Properties predicted by machine learning for possibly hypothetical materials (not simulated directly).

* O22 Pb6 Sc3 Zr3(211) surface (No. 200): ML-DFT (r2SCAN) work function Φ 6.06 eV
* Ge0.2Sb0.09Se0.49S0.22 glass: ML-hybrid DFT (HSE06) (remark: a learned potential made the glass) predicted electronic band gap ignoring tail states 2.44 eV
* Be2 N8 Si5(010) surface (No. 31): ML-DFT (r2SCAN) valence band maximum below the vacuum level 6.13 eV
* Pd5Te4 (P21/c), Pd and Te on each other's sites, charge: 0: ML-DFT (r2SCAN) E_f (close antisite pair) 2.08 eV
* Mg3 Ni1 O4(110) surface (No. 31), from the bulk band edges: ML-hybrid DFT (HSE06) valence band maximum below the vacuum level 5.83 eV
* Ba5Zn2Al (I4/mcm): ML-DFT (r2SCAN) bulk modulus B0 16.7 GPa
* Cu1 Sb2 Y1 (No. 63), neutral vacant Y site, Y-rich: ML-DFT (r2SCAN) energy of formation 3.52 eV
* Cmce BaB2Se6(001) on I4/mmm Ba2PbO4(001): ML-r²SCAN+rVV10 with HSE06 band edges Ev(film) - Ev(substrate) -0.37 eV
* As1 Lu1 Rh2 Sb1 V1 (No. 115): ML-DFT (r2SCAN) effective mass of holes 0.91 mₑ
* Rh3Te2 on 6H-SiC(0001): ML-r²SCAN with HSE06 band edges (remark: this method failed a lab check) ΦBn 1.10 eV
* Ag(100) contact to 1L GeS: ML-r²SCAN+rVV10 with HSE06 band edges (remark: this method failed a lab check) ΦBn 0.78 eV
* MnP-type NiSi(111)–Ca(111) interface: ML-r²SCAN+rVV10 (remark: this method failed a lab check) interfacial cleavage energy 2.51 J/m^2